Estimates for ideal, clean interfaces

α-Pa (110) deposited on orthorhombic GeS (100) by ML-estimated r²SCAN+rVV10 (remark: this method failed a lab check: work of separation) -> work of separation 2.29 J/m²
orthorhombic Co2Si (001) deposited on cubic CdF2 (111) by ML-estimated r²SCAN+rVV10 (remark: this method failed a lab check: work of separation) -> work of separation 0.83 J/m²
cubic SrHg (110) deposited on cubic CdF2 (110) by ML-estimated r²SCAN+rVV10 (remark: this method failed a lab check: work of separation) -> work of separation 2.01 J/m²
R-3 Pd20Te7(11-20) on F-43m ErAuSn(110) by ML-estimated r²SCAN+rVV10 (remark: this method failed a lab check: work of separation) -> work of separation 2.5 J/m²
orthorhombic Pd3Te2 (110) deposited on NiAs-type RhTe (10-11) by ML-estimated r²SCAN+rVV10 -> work of separation 1.74 J/m²
rhombohedral SbI3 (10-11) deposited on CsCl-type TlCl (110) by ML-estimated r²SCAN+rVV10 -> work of separation 0.28 J/m²
cubic MgAl2O4 (111) deposited on cubic CeO2 (110) by ML-estimated r²SCAN+rVV10 -> work of separation 2.96 J/m²
β-Mo2N (001) deposited on fcc Pt (100) by ML-estimated r²SCAN+rVV10 -> work of separation 4.34 J/m²
orthorhombic Mo2C (010) deposited on rhombohedral KLaTe2 (0001) by ML-estimated r²SCAN+rVV10 (remark: this method failed a lab check: work of separation) -> work of separation 0.39 J/m²
rutile IrO2 (100) deposited on tetragonal MnPd (110) by ML-estimated r²SCAN+rVV10 -> work of separation 3.33 J/m²
tetragonal CuInSe2 (110) deposited on orthorhombic BaPbO3 (001) by ML-estimated r²SCAN+rVV10 -> work of separation 1.25 J/m²
hexagonal MgB2 (10-11) deposited on tetragonal Pt3Ge (211) by ML-estimated r²SCAN+rVV10 -> work of separation 2.97 J/m²
cubic ScAs (100) deposited on tetragonal Hf3Te2 (001) by ML-estimated r²SCAN+rVV10 -> work of separation 0.56 J/m²
fluorite-type PrH2 (110) deposited on tetragonal CuInS2 (110) by ML-estimated r²SCAN+rVV10 (remark: this method failed a lab check: work of separation) -> work of separation 1.67 J/m²
Pnma Ni2Ge(100) on I4/mmm VNi3(101) by ML-estimated r²SCAN+rVV10 -> work of separation 4.57 J/m²
tetragonal WB (001) deposited on rhombohedral Y2C (0001) by ML-estimated r²SCAN+rVV10 -> work of separation 3.57 J/m²
tetragonal Ba2Nb5O9 (001) deposited on hexagonal YCuO2 (11-22) by ML-estimated r²SCAN+rVV10 (remark: this method failed a lab check: work of separation) -> work of separation 1.86 J/m²
RuB2 (110) with a Ca (111) overlayer by ML-estimated r²SCAN+rVV10 (remark: this method has passed no lab check, and failed one on pairs that react) -> work of separation 2.62 J/m²
cubic SrTl (100) deposited on hcp Tl (10-11) by ML-estimated r²SCAN+rVV10 -> work of separation 1.12 J/m²
D022 NbGa3 (112) deposited on orthorhombic NiSi (001) by ML-estimated r²SCAN+rVV10 -> work of separation 2.82 J/m²
P63/mmc Os(0001) on P63mc AlN(0001)A by ML-estimated r²SCAN+rVV10 (remark: this method failed a lab check: work of separation) -> work of separation 3.14 J/m²
TiSi (001) with a Sb (0001) overlayer by ML-estimated r²SCAN+rVV10 (remark: this method has passed no lab check, and failed one on pairs that react) -> work of separation 1.02 J/m²
hexagonal Ta2GaC (0001) deposited on cubic SrN2O6 (111) by ML-estimated r²SCAN+rVV10 (remark: this method failed a lab check: work of separation) -> work of separation 4.69 J/m²
hexagonal PdTe (10-10) deposited on tetragonal HfSiS (001) by ML-estimated r²SCAN+rVV10 -> work of separation 0.36 J/m²